| Formula | Space group | Method | Hole mass [m_0] |
|---|---|---|---|
| BaMg2O3 (barium magnesium oxide) | Immm, No. 71 | ML-r2SCAN+rVV10 | 1.3 |
| BaLaAsO | Pmc21, No. 26 | ML-r2SCAN+rVV10 | 0.6 |
| MgNi2Rh2O6 (magnesium nickel rhodium oxide) | P21/c, No. 14 | ML-r2SCAN+U | 4 |
| KBiMnI6 (potassium bismuth manganese iodide) | P-31c, No. 163 | ML-r2SCAN+U+rVV10 | 5 |